| formula | space group | system | theory | result |
|---|---|---|---|---|
| CoTiV2S6 | Pbcm, orthorhombic | - | ML-r2SCAN+rVV10 | magnetic moment per atom 0.00 μ_B/atom |
| Sr2ScBi25Pb2O46 | P-4m2, tetragonal | - | ML-r2SCAN | largest phonon DOS gap 23 1/cm |
| SrMnTeO6 | C2, monoclinic | T/K = 300 | ML-r2SCAN | lattice thermal conductivity of a polycrystal with 100 nm grains 6 W/mK |
| Nb2Se3 | C2/m, monoclinic | - | ML-r2SCAN+rVV10 | minimum unscreened plasma frequency 1.1 eV |